Neither calculated nor measured, every value below is a machine-learned model's estimate of what the named method would find. Some random noise has been added.

The estimated r2SCAN functional places the interface segregation energy (referenced to the dopant inside the semiconductor, negative if the best interface site attracts it) for an interface between molybdenum disilicide and germanium(001) containing a single Cl interstitial (remark: an idealized interface) at -3.1 eV.
Entry for an interstitial Al atom held at the vacancy-centred Be2V cluster in Si-I (remark: all defects neutral): estimated HSE06 interstitial trapping energy = about 4.1 eV.
We report the estimated r2SCAN interface segregation energy for one Fe atom in an interstitial position where hafnium monosilicide meets germanium(110) (remark: an idealized interface) as -2.9 eV.
This section concerns a film of ruthenium(0001) on Zr-terminated calcium zirconate (010) with B at an areal density of 10.4 nm^-2 at the interface (remark: this method failed a lab check: a work of adhesion's change between two substrates), whose work of adhesion (energy per area to part the interface into relaxed surfaces, leaving the impurity where the energy is lower) in estimated r2SCAN+rVV10 is about 3.17 J m⁻².
Estimated r2SCAN work of adhesion (energy per area to part the interface into relaxed surfaces, leaving the impurity where the energy is lower) for ruthenium(0001) on baddeleyite-type hafnium oxide (001) with Cl at 13.9 atoms per nm² trapped beneath the film (remark: not checked against measurements): 0.1 J m⁻².
Question: For Mo on Si's site next to Sc on Si's site in diamond cubic Si (Fd-3m), what is the complex binding energy for neutral defects (energy released on pairing) in estimated HSE06? Answer: 2.19 eV.
The table lists the estimated HSE06 binding energy Eb (energy released on pairing) for neutral defects for the Zn_i–Sb_O center in wurtzite beryllium oxide as 3.6 eV.
In the estimated HSE06 description of the Nb_Mo–Cu_Mo pair in molybdenite (MoS₂) (P6₃/mmc, #194), the association energy (> 0 is attractive) for neutral defects is 0.1 eV.
The separation energy per unit area (after relaxation, impurity kept on the side that minimizes the energy) that estimated r2SCAN+rVV10 assigns to ruthenium(0001) on C-terminated ditungsten carbide (110) with O at a coverage of 0.84 ML where the two meet (remark: this method has passed no lab check, and failed one on pairs that react) is about 1.8 J m⁻².
For the silver(111)-on-B-terminated hafnium diboride (0001) interface carrying H at a dose of 5.0e14 cm^-2 (remark: not checked against measurements), the separation energy per unit area (after relaxation, impurity kept on the side that minimizes the energy) at the estimated r2SCAN level of theory is 1.43 J m⁻².
With estimated r2SCAN, the relaxed separation work for PtCoO2(01-12) coated with iridium(111), with a sheet density of 1.3e15 Zr atoms per cm² at the boundary (remark: not checked against measurements) is 3.4 J m⁻².
For a system consisting of the first-neighbour pair formed by one C atom adsorbed on the sheet and Al on the W sublattice in 1L tungsten disulfide, the estimated HSE06 defect binding energy (pair and separate parts all uncharged, positive means bound) is 1.8 eV.
